ML-DFT (r2SCAN) predicts that a (100) slab of BO3Y in No. 15 has an ionization energy of 6.14 eV.